# Values estimated by a neural network for materials that may not exist

We ran ML-DFT-r2SCAN on Al at infinite dilution in hafnium metal (space group No. 194) and found that its enthalpy of solution from the pure element is -0.63 eV.